Estimates from a network trained on simulations for known or invented materials.

ML-DFT (r2SCAN) run on Ge4 Pd3 Sr2 V1 in No. 115 finished: smallest principal Drude plasma energy ħω_p = 1.37 eV
ML-r²SCAN+rVV10 run on As1 Bi1 La4 S2 in No. 10 finished: smallest principal Drude plasma energy ħω_p = 3.03 eV